Source of all values: a machine-learned model estimating the named method's output, not calculations or measurements. Some random noise has been added.

Here the Eb (> 0 is attractive) for neutral pair from neutral constituents for Pd on Ge's site next to Si on Ge's site in diamond-cubic Ge (Fd-3m) is given by ML-DFT-HSE06 as 0.1 eV.
The ML-DFT-r2SCAN value of the segregation energy for an extra Hf atom between lattice sites where La meets Si(001) (remark: an idealized interface) is about -2.1 eV.
Density functional theory with ML-DFT-r2SCAN puts the interface segregation energy for a single B interstitial at the interface that Si(001) forms with HfGe (remark: an idealized interface) at -4.9 eV.
[ML-DFT-r2SCAN] The minimum segregation energy (interface minus semiconductor interior, at the most favourable site) for In substituting for Si at the Si(001) face beneath a layer of HfH$_2$ (relaxed from COD 2310961) (remark: an idealized interface) is about -0.9 eV.
The predicted work of separation for Cu$_3$Au(111) deposited over N at 1/3 monolayer coverage on rutile-type IrO$_2$(110) (remark: this method has passed no lab check, and failed one on pairs that react), using ML-r²SCAN+rVV10, is 1.7 J/m^2.
According to ML-r²SCAN+rVV10, the work of separation after relaxation for the Cr(110)/Ta-terminated TaN(10$\bar{1}$2) (tungsten carbide type) boundary decorated with H at 0.38 monolayer coverage (remark: this method has passed no lab check, and failed one on pairs that react) equals 3.0 J/m^2.
The ML-DFT-r2SCAN segregation energy per dopant atom for one P atom in place of a host Si atom at the interface between amorphous AlN$_{0.14}$O$_{1.29}$ and Si(001) (remark: an idealized interface; a learned potential made the glass) is -0.34 eV.
